Within ML-r2SCAN meta-GGA, InTiS2 in R-3m is found to have an elastic constant C13 of 19 GPa.

Within ML-r2SCAN meta-GGA, orthorhombic Cr3 Ge5 in No. 63 is found to have an imaginary part of the interband dielectric function at 2 eV of 26.6.

orthorhombic Ag3 Au1 Cd3 Os4 Ru1 in No. 71 was studied in ML-r2SCAN meta-GGA, where its elastic constant C44 equals 54.5 GPa.

Within ML-r2SCAN meta-GGA, BaCo2In3 in Cmcm is found to have a net magnetic moment μ of 0.001 μB per atom.